Estimates from a network trained on simulations for real and hypothetical materials:

1. digallium tritelluride (Ga2Te3) in P61, #169, 300 K: ML-DFT-r2SCAN heat capacity weighted anharmonic linewidth percent of frequency 1.19
2. YBiS3 in Immm, #71, 300 K: ML-r²SCAN+rVV10 heat capacity weighted anharmonic linewidth percent of frequency 2.99
3. La3Al5ZrO14 in P321, #150, 300 K: ML-DFT-r2SCAN heat capacity weighted anharmonic linewidth percent of frequency 2.43
4. ZrCd3Ga6Se3S11 in C2/m, #12, 300 K: ML-DFT-r2SCAN heat capacity weighted anharmonic linewidth percent of frequency 2.35
5. stannite copper magnesium tin selenide, 300 K: ML-DFT-r2SCAN heat capacity weighted anharmonic linewidth percent of frequency 2.84
6. Na3BiO3 in P21/c, #14, 300 K: ML-DFT-r2SCAN heat capacity weighted anharmonic linewidth percent of frequency 4.02
7. CaZn2WN4 in I-42m, at 300 K: ML-DFT-r2SCAN heat capacity weighted anharmonic linewidth percent of frequency 1.62
8. NaSr3Be3(BO3)3F4 in R3m, at 300 K: ML-DFT-r2SCAN heat capacity weighted anharmonic linewidth percent of frequency 4.52